Estimated by a model fitted to DFT

Within ML-r²SCAN+rVV10, NiSb(101̄1) on a Rh(100) substrate is found to have a work of separation of 3.35 J/m².
Within ML-r²SCAN+rVV10, LaRu₂(110) on a CoPt(101) substrate is found to have a work of separation of 3.66 J/m².
Within ML-r²SCAN+rVV10, NiSi(001) on a Zr(101̄0) substrate is found to have a work of separation of 5.4 J/m².
Within ML-r²SCAN+rVV10, RbTbSe₂(112̄0) on a GaS(0001) substrate is found to have a work of separation of 0.29 J/m².
InAs(100) on a BaH₂(001) substrate was studied in ML-r²SCAN+rVV10, where its work of separation equals 0.89 J/m².
Within ML-r²SCAN+rVV10, KMgF₃(100) on a Mg₃Sb₂(0001) substrate is found to have a work of separation of 0.66 J/m².
Within ML-r²SCAN+rVV10, Pm-3m Cu3Au(111) on Fm-3m SnF3(100) (remark: this method failed a lab check: work of separation) is found to have a work of separation of 0.5 J/m².
YZn(111) on a ZnGa₂O₄(100) substrate was studied in ML-r²SCAN+rVV10 (remark: this method failed a lab check: work of separation), where its work of separation equals 3.32 J/m².
Within ML-r²SCAN+rVV10, Ta₂C(0001) on a Cu₃VSe₄(110) substrate (remark: this method failed a lab check: work of separation) is found to have a work of separation of 2.02 J/m².
Within ML-r²SCAN+rVV10, cubic SrZrO₃(100) on a Li₃PO₄(101) substrate is found to have a work of separation of 1.29 J/m².
TaN(101̄0) [P6̄m2] on a CuBr(100) substrate was studied in ML-r²SCAN+rVV10 (remark: this method failed a lab check: work of separation), where its work of separation equals 0.67 J/m².
P42/mnm IrO2(100) on Cmcm AgCuS(010) was studied in ML-r²SCAN+rVV10 (remark: this method failed a lab check: work of separation), where its work of separation equals 1.47 J/m².
YbSi₂(101̄1) on a Na₂PtO₂(001) substrate was studied in ML-r²SCAN+rVV10 (remark: this method failed a lab check: work of separation), where its work of separation equals 0.71 J/m².
Within ML-r²SCAN+rVV10, R-3m NaRhO2(10-14) on Fm-3m NaI(110) is found to have a work of separation of 0.61 J/m².
a Cd(0001)/MoB₂(101̄4) stack was studied in ML-r²SCAN+rVV10 (remark: this method has passed no lab check, and failed one on pairs that react), where its work of separation equals 1.75 J/m².
a Ca(001)/ZrSi(111) stack was studied in ML-r²SCAN+rVV10 (remark: this method has passed no lab check, and failed one on pairs that react), where its work of separation equals 1.78 J/m².
Li(110) on TiC(001) (rock salt structure) was studied in ML-r²SCAN+rVV10 (remark: this method has passed no lab check, and failed one on pairs that react), where its work of separation equals 1.78 J/m².
Within ML-r²SCAN+rVV10, CoB(210) on a CoPt(001) substrate is found to have a work of separation of 4.34 J/m².
P-6m2 NbN(10-10) on Fm-3m K2Te(111) was studied in ML-r²SCAN+rVV10 (remark: this method failed a lab check: work of separation), where its work of separation equals 0.41 J/m².
Within ML-r²SCAN+rVV10, Fd-3m SrPd2(100) on F-43m GaP(110) (remark: this method failed a lab check: work of separation) is found to have a work of separation of 1.79 J/m².
Cmcm CrB(111) on P-3m1 MgCl2(0001) was studied in ML-r²SCAN+rVV10 (remark: this method failed a lab check: work of separation), where its work of separation equals 0.24 J/m².
P63/mcm Hf5Si3(10-10) on P21/m ZrTe3(10-1) was studied in ML-r²SCAN+rVV10, where its work of separation equals 2.52 J/m².
YAg(100) on an Au(111) substrate was studied in ML-r²SCAN+rVV10, where its work of separation equals 3.58 J/m².
Within ML-r²SCAN+rVV10, Pm-3m ScPt3(110) on Pmmn TaNi3(010) is found to have a work of separation of 4.68 J/m².
CuAl₂(101) on a Tb(101̄0) substrate was studied in ML-r²SCAN+rVV10, where its work of separation equals 2.83 J/m².
Within ML-r²SCAN+rVV10, C2/c Pd5B2(100) on P63/mmc CuAlO2(11-20) (remark: this method failed a lab check: work of separation) is found to have a work of separation of 1.58 J/m².
LiF(100) on a ZnGeAs₂(100) substrate was studied in ML-r²SCAN+rVV10, where its work of separation equals 0.16 J/m².
Within ML-r²SCAN+rVV10, a Cu(001)/BaWO₄(001) stack (remark: this method failed a lab check: a work of adhesion's change between two substrates) is found to have a work of separation of 0.72 J/m².
Fm-3m BaSe(100) on F-43m InSb(110) was studied in ML-r²SCAN+rVV10, where its work of separation equals 0.29 J/m².
P-62m TaN(10-10) on P63/mmc NiAs(10-10) was studied in ML-r²SCAN+rVV10, where its work of separation equals 2.4 J/m².
Within ML-r²SCAN+rVV10, I4/mmm ZrAl3(101) on Fm-3m Au(110) is found to have a work of separation of 3.44 J/m².
P6/mmm ScB2(11-20) on I4/mmm Gd2BiO2(001) was studied in ML-r²SCAN+rVV10, where its work of separation equals 2.35 J/m².